{"compound": "InPd7", "space_group": "Fm-3m, #225", "system": "neutral In-site vacancy, In-rich limit", "method": "ML-r²SCAN", "formation energy E_f [eV]": 3.29}